A fitted model's guesses for real and hypothetical materials (not calculations).

Calculations on LiYCaO2Se (#63) with ML-r2SCAN+rVV10 and r2SCAN yield a mean longitudinal polar phonon of 47.3 meV.

Calculations on CsAs (#19) with ML-r2SCAN+rVV10 and r2SCAN yield a mean longitudinal polar phonon of 12.0 meV.

Calculations on Ca8N4Sn (#216) with ML-r²SCAN yield a mean longitudinal polar phonon of 40.9 meV.

Calculations on Ba3O5C (#140) with ML-r²SCAN yield a mean longitudinal polar phonon of 42.5 meV.

Calculations on CoNaO2 (R-3m) with ML-r²SCAN yield a mean longitudinal polar phonon of 69.5 meV.

Calculations on Sr2TiO9As2 (#9) with ML-r²SCAN yield a mean longitudinal polar phonon of 60.1 meV.

With ML-r²SCAN, we obtain for BiGdO3 (#161) a mean longitudinal polar phonon of 56.2 meV.

Calculations on Al2O2Se (#194) with ML-r²SCAN yield a mean longitudinal polar phonon of 77.3 meV.